At the ML-DFT (r2SCAN) level, CeNi2P2 in P4/nmm shows a Poisson's ratio (μ) of 0.278.

At the ML-DFT (r2SCAN) level, BaRhSn in P213 shows a Poisson's ratio (μ) of 0.416.